These calculated values have been blurred a little, so none is exact

Compound  Symmetry  System  Functional  Remark  Result
silicon  -  interstitial Si atom as a nearest neighbour of P substituting for Si  approximate HSE06  P_Si–Si_i(0) has rearranged away from the named sites  neutral binding energy 0.88 eV
sinoite (Si2N2O)  -  vacant N site next to the F_O substitutional defect  approximate HSE06  F_O–v_N(0) can rearrange into a lower defect; F_O–v_N can rearrange into a lower defect; v_N can rearrange into a lower defect  defect-pair binding energy for F_O(+1) + v_N(-1) → F_O–v_N(0) 1.87 eV
InGaAs2  P-4m2  Se on the As site paired with a As vacancy, q = +2, ordered zinc-blende  approximate r2SCAN  The guest and the vacancy have formal charges of one sign, so they may repel, and be kept together only by the definition  migration barrier (within the (0 0 1) plane) 3.01 eV
monoclinic HfO2  -  O vacancy directly beside the S-on-O substitution  approximate HSE06  S_O–v_O(+6) is lower with its parts further apart; S_O–v_O(+6) has rearranged away from the named sites; S_O–v_O(+6) may not be converged; the host may rearrange around S_O–v_O(+6); a level of S_O–v_O may be missing  energy of the +6/+4 transition above the valence band top 0.86 eV
alpha-GaN  -  C on Ga's site next to interstitial H  approximate HSE06  -  energy gain upon C_Ga(+1) + H_i(+1) → C_Ga–H_i(+2) 1.72 eV
3C-SiC  -  nearest-neighbour pair of the N-on-C substitution and O on the C sublattice  approximate HSE06  -  binding energy of the complex formed via N_C(+1) + O_C(0) → N_C–O_C(+1) -0.1 eV
baddeleyite (ZrO2)  -  complex of an Al_Zr substitution and Ga at a Zr site  approximate HSE06  the host may rearrange around Al_Zr–Ga_Zr(+1); the host may rearrange around Al_Zr(+1)  binding energy for Al_Zr(+1) + Ga_Zr(0) → Al_Zr–Ga_Zr(+1) 1.99 eV
cubic GaAs  -  Ga_As-Sn_Ga pair  approximate HSE06  Ga_As–Sn_Ga(0) can rearrange into a lower defect  binding energy (positive if they attract) (Ga_As(-1) + Sn_Ga(+1) → Ga_As–Sn_Ga(0)) 0.56 eV
zinc-blende BAs  -  Be on B's site next to a vacancy of B  approximate HSE06  -  thermodynamic 0/-1 level above the valence band 0.28 eV
α-Al2O3  -  +1 state of vacancy-assisted Cl on O sites (with V_O)  approximate r2SCAN  At the highest saddle the closed shell isn't the lowest electronic state  migration energy (within the (0 0 1) plane) 4.88 eV
SnO  P4/nmm  In migration by the interstitial mechanism, tetragonal, charge +1  approximate HSE06  -  hopping barrier for long-range diffusion (within the (0 0 1) plane) 1.15 eV
BeO  P63mc  -3 state of N interstitial, wurtzite  approximate HSE06  -  diffusion barrier (in all three dimensions) 2.76 eV
rhombohedral LaAlO3  -  single N atom replacing O and substitutional Si on the Al site on neighbouring sites  approximate HSE06  -  fixed-charge binding energy (q = +4) 0.07 eV
CdTe  F-43m  Be(i)(+2), zinc-blende  approximate r2SCAN  -  diffusion barrier (in all three dimensions) 0.86 eV
tetragonal SrTiO3  -  nearest-neighbour pair of Al occupying one Ti site and the V_Sr defect  approximate HSE06  sensitive to the host's soft mode; the perfect host can distort, which the reference lacks; the host may rearrange around Al_Ti–v_Sr(0); the host may rearrange around v_Sr(0)  binding energy, neutral complex from neutral partners 0.98 eV
ZrSiO4  I41/amd  interstitial H beside Al on the Si site  approximate HSE06  -  binding energy evaluated at mid-gap 0.63 eV
WS2  P63/mmc  0 state of Mo interstitial, bulk 2H  approximate HSE06  r2SCAN's barrier changed by -0.24 eV from the smaller supercell to the larger, so it may not be converged in the cell's size; In r2SCAN, at the lowest form or the saddle, the supercell's whole layers have slid past each other by 0.3 Å, which one atom in a real crystal can't cause, so the real barrier may differ  long-range migration barrier (within the (0 0 1) plane) 0.81 eV
C  Fd-3m  Na migration by the interstitial mechanism, diamond-cubic, charge +1  approximate r2SCAN  -  energy barrier for diffusion (excluding formation) (in all three dimensions) 2.14 eV
zinc-blende GaP  F-43m  O on P's site next to Si on Ga's site  approximate HSE06  -  transition level above valence band (+2/0) 0.61 eV
wurtzite AlN  P63mc  Ge_Al-Hf_Al pair  approximate HSE06  -  0/-1 charge-state transition energy above the VBM 4.97 eV
Nb  Im-3m  Nb-site Sn with an adjacent Nb vacancy, bcc  approximate r2SCAN  -  migration barrier (in all three dimensions) 0.86 eV
germanium  -  nearest-neighbour configuration of an extra H atom between lattice sites and the As-on-Ge substitution  approximate HSE06  -  binding energy (Fermi level at the valence band's top) -0.11 eV
zinc-blende InP  -  complex of substitutional C on the P sublattice and Cd substituting for In  approximate HSE06  C_P–Cd_In can rearrange into a lower defect  complex binding energy with E_F at mid-gap -0.29 eV
wurtzite ZnO  -  Ga on the Zn sublattice immediately neighbouring Ag occupying one Zn site  approximate HSE06  -  ε(+1/0) − E_V 1.02 eV